Machine-learning estimates, not calculations

Within ML-HSE06, one F atom in place of a host O atom immediately neighbouring In substituting for Zr in monoclinic ZrO2 is found to have a binding energy (positive if they attract) (between neutral defects) of 4.96 eV.

Within ML-r2SCAN, mobile interstitial Pt in charge state +2 in rutile GeO2 is found to have a rate-limiting migration barrier of 1.19 eV.

A single Sn atom replacing B with Re on the B sublattice as its nearest neighbour in zinc-blende BAs was studied in ML-predicted HSE06, where its binding energy associated with Re_B(0) + Sn_B(+1) → Re_B–Sn_B(+1) equals 0.06 eV.

B at a site normally held by Ga directly beside C on the Ga sublattice in β-Ga2O3 was studied in ML-predicted HSE06, where its fixed-charge binding energy (q = +2) equals 0.7 eV.

Si atom at an interstitial site carrying total charge +2 in YOF (rhombohedral) was studied in ML-estimated r2SCAN, where its migration barrier equals 1.74 eV.

Within surrogate HSE06, a Sb atom occupying a Si site paired with a vacant Si site in α-quartz SiO2 is found to have a binding energy with the Fermi level at the valence band's top of 1.52 eV.

Within surrogate r2SCAN, C migration by the interstitial mechanism in Y3Al5O12 in Ia-3d (garnet, charge +4) is found to have a rate-limiting migration barrier of 1.4 eV.

A single Cd atom replacing Zn adjacent to the Li_Zn substitutional defect in wurtzite ZnO was studied in surrogate HSE06, where its binding energy of the pair in charge state -1 equals 0.04 eV.

Within estimated HSE06, Mg on Sn's site next to Re on Sn's site in rutile SnO2 (remark: shallow levels aren't counted) is found to have an energy of the +1/0 transition above the valence band top of 2.51 eV.

Al on Si's site next to Mg on Si's site in silicon was studied in estimated HSE06, where its reaction energy gain for Al_Si(-1) + Mg_Si(+1) → Al_Si–Mg_Si(0) equals 1.24 eV.

The 1NN complex of interstitial Ni with substitutional Hf on the Be site in wurtzite BeO in P63mc was studied in ML-predicted HSE06, where its defect-pair binding energy for Hf_Be(+1) + Ni_i(0) → Hf_Be–Ni_i(+1) equals 1.21 eV.

Within ML-estimated HSE06, Ti on C's site next to Ti on Si's site in 4H-SiC (remark: shallow levels aren't counted) is found to have a transition level above valence band (0/-1) of 2.88 eV.

P at a site normally held by F with the F vacancy as its nearest neighbour in fluorite CaF2 was studied in ML-HSE06 (remark: shallow levels aren't counted), where its transition level above valence band (+2/+1) equals 3.31 eV.

Within ML-HSE06, a complex of an As_O substitution and a vacancy on the Al site in α-Al2O3 is found to have a fixed-charge binding energy (q = -4) of -0.34 eV.

Fe_int, q = +1 in LaAlO3 (rhombohedral) was studied in estimated r2SCAN, where its migration barrier equals 1.59 eV.

Within surrogate HSE06, Ba on the Y site next to Cl substituting for O in cubic Y2O3 in Ia-3 (remark: shallow levels aren't counted) is found to have a ε(+2/+1) − E_V of 0.61 eV.

Within estimated HSE06, the nearest-neighbour pair of interstitial K and substitutional Cl on the S site in bulk 2H-MoS2 (remark: shallow levels aren't counted) is found to have a transition level for +2/+1 relative to the VBM of 0.57 eV.

The +2 state of mobile interstitial S in LiTaO3 (rhombohedral) was studied in ML-estimated HSE06, where its long-range migration barrier equals 1.36 eV.

Within ML-estimated HSE06, Sb on Zn's site next to interstitial H in crystalline InGaZnO4, with Ga and Zn ordered in rows is found to have a neutral complex dissociation energy of -0.18 eV.

Within ML-predicted r2SCAN, interstitial Zr diffusion in Si2N2O in Cmc21 (orthorhombic, charge +4) is found to have a migration barrier of 1.53 eV.

Within ML-predicted HSE06, the Y_Ga-V_In pair in In0.5Ga0.5As, with In and Ga in alternate (001) planes (the real alloy is mostly random) (remark: shallow levels aren't counted) is found to have a -1/-2 transition level relative to the CBM (downward) of 0.12 eV.

A Ta_Zn substitution beside C at a Se site in zinc-blende ZnSe was studied in surrogate HSE06, where its pair binding energy (C_Se(-1) + Ta_Zn(+1) → C_Se–Ta_Zn(0)) equals 0.91 eV.

Within ML-HSE06, interstitial Cl next to interstitial F in zinc-blende AlAs is found to have a reaction energy gain for Cl_i(-1) + F_i(-1) → Cl_i–F_i(-2) of 0.05 eV.

Se replacing an O atom paired with interstitial O in bixbyite In2O3 in Ia-3 was studied in surrogate HSE06, where its energy lowering upon pairing, Se_O(+4) + O_i(+1) → Se_O–O_i(+5) equals 1.39 eV.